Predictions of a model fitted to DFT for real and hypothetical materials (not first-principles results).

With ML-r2SCAN, from the Fermi surface, we obtain for Nb2NiAs (space group P21/m) a mean plasma frequency of 3.31 eV. Calculations on TiMg5Ga4 (space group Immm) with ML-DFT (r2SCAN) yield a plasma frequency of 4.40 eV. Calculations on the Ta-Bi compound TaBi (space group Pmma, No. 51) with ML-r2SCAN+rVV10 yield a plasma frequency of 3.77 eV. Calculations on the Sc-Co-Au compound Sc4CoAu3 (space group P4/mmm, No. 123) with ML-DFT (r2SCAN) yield a plasma frequency of 4.81 eV. With ML-DFT (r2SCAN), we obtain for Ta2Si8MoRu (space group P-4, No. 81) a plasma frequency of 2.23 eV. With ML-DFT (r2SCAN), we obtain for the Ta-Nb-Fe-In compound Ta4Nb2Fe3In3 (space group C2/c, No. 15) a plasma frequency of 1.91 eV. Calculations on the La-Ag-Sn compound La5AgSn3 (space group P63/mcm, No. 193) with ML-DFT (r2SCAN) yield a plasma frequency of 1.81 eV. With ML-DFT (r2SCAN), we obtain for CaMn2Al12Rh (space group P4/mmm) a plasma frequency of 3.37 eV.